# Predictions of a model fitted to DFT for known or invented materials (not first-principles results)

- Sb in R3̄m, No. 166, Ag in dilute solid solution: ML-r²SCAN+rVV10 heat of solution from its element 0.87 eV
- LaHf4Mg2Ga2 in Cmmm: ML-r2SCAN plasma frequency 2.87 eV
- amorphous La93Al7 oxynitride with 37% N: ML-r2SCAN (remark: a learned potential made the glass) static dielectric constant 28.1
- BeInSiN₃ in Cc, No. 9: ML-r²SCAN+rVV10 bulk modulus 199 GPa
- RbInGePbCl₈ in P1̄, No. 2: ML-r2SCAN electronic permittivity 3.47
- amorphous Co86La14 oxide: ML-r²SCAN+rVV10 (remark: a learned potential made the glass) formation energy -1.94 eV/atom
- tetraberyllium boride in contact with 4H-SiC (0001̄): ML-r²SCAN with HSE06 band edges (remark: this method failed a lab check) electron barrier 1.95 eV
- CaAu5 on 3C-SiC(001): ML-r2SCAN interface energy 1.02 J/m²